Machine-learning estimates, not calculations

Q: What does estimated r²SCAN+rVV10 give for cubic Ir3Ge7(110) on tetragonal CdAs2(110) (remark: this method failed a lab check: work of separation)?
A: The separation work is 1.2 J m⁻².

Q: What does estimated r²SCAN+rVV10 give for Pnma NiSi(111) on P21/m HfSe3(001) (remark: this method failed a lab check: work of separation)?
A: The separation work is 1.1 J m⁻².

Q: What does estimated r²SCAN+rVV10 give for rhombohedral Ni3C(11-23) on orthorhombic Pd2B(101)?
A: The separation work is 3.6 J m⁻².

Q: What does estimated r²SCAN+rVV10 give for Pm-3m ErMg(100) on F-43m InP(100) (remark: this method failed a lab check: work of separation)?
A: The separation work is 3.1 J m⁻².

Task: estimate the estimated r²SCAN+rVV10 result for CsCl-type LiTl(100) on L12 ThRh3(100).
Answer: separation work 3 J m⁻²

Task: estimate the estimated r²SCAN+rVV10 result for LaPO4(010) (monazite type) with a La(111) overlayer (remark: this method failed a lab check: a work of adhesion's change between two substrates).
Answer: ideal work of separation (W_sep) 1 J m⁻²

Q: What does estimated r²SCAN+rVV10 give for CaFe2O4-type SrY2O4(001) on orthorhombic GeAsSe(001)?
A: The separation work is 0.5 J m⁻².

Task: estimate the estimated r²SCAN+rVV10 result for cubic ThN(111) on trigonal IrGe4(10-11).
Answer: separation work 3.3 J m⁻²